Surrogate-model predictions

zinc-blende InP (space group F-43m), single Sn atom replacing In and the As_In substitutional defect on neighbouring sites by ML-estimated HSE06 (remark: shallow levels aren't counted) → location of ε(+3/+2) above the valence band edge 0.31 eV
β-Ga2O3 (space group C2/m), Mo on Ga's site next to Sn on Ga's site by estimated HSE06 → complex binding energy, Mo_Ga(+2) + Sn_Ga(+1) → Mo_Ga–Sn_Ga(+3) -0.72 eV